Calculated results with some random noise added

Compound	Space group	System	Functional	Remark	Result
α-quartz SiO2	P3221, no. 154	pair made of a substitutional Hf impurity at the Si site and a substitutional Zr impurity at the Si site	approximate DFT-HSE06	-	binding energy of the complex ((Hf_Si-Zr_Si)^× from Hf_Si^× + Zr_Si^×, energy cost of separating the pair) -0.2 eV
α-Al2O3	-	pair made of a substitutional Y impurity at the Al site and a substitutional Zr impurity at the Al site	approximate DFT-HSE06	some electrons of Y_Al–Zr_Al(-2) may be the host's own	binding energy of the complex ((Y_Al-Zr_Al)′′ from Y_Al^× + Zr_Al′ + e⁻, energy cost of separating the pair) 1.3 eV
monoclinic ZrO2	-	pair made of a substitutional Ca impurity at the Zr site and a substitutional Ta impurity at the Zr site	approximate DFT-HSE06	the host may rearrange around Ca_Zr–Ta_Zr(+1)	transition level (+/-) below E_c 3.97 eV
beta-Ga2O3	C2/m, no. 12	pair made of a substitutional F impurity at the O site and an O vacancy defect	approximate DFT-HSE06	-	transition level (3+/+) above E_v 2.42 eV